Values estimated by a neural network for known or invented materials.

Calculations on CaH2 (space group Pnma) with ML-r²SCAN (remark: without LO-TO splitting) yield a highest zone-center phonon of 1195 cm-1.